Machine-learning estimates, not calculations

ML-hybrid DFT (HSE06) gives tantalum substituting for hafnium neighboring scandium substituting for hafnium in monoclinic hafnium(IV) oxide (P2₁/c) an E_bind (isolated defects minus complex) for Fermi level at the host's own trapped hole's level of -0.09 eV.
ML-hybrid DFT (HSE06) gives oxygen substituting for silicon neighboring gallium substituting for silicon in 4H-carborundum an E_bind (isolated defects minus complex) for p-type limit, EF = Ev of 0.95 eV.